Within ML-r²SCAN, In2IrCa in Cmcm, orthorhombic is found to have an electrical resistivity at 300 K of 21.4 μΩ cm.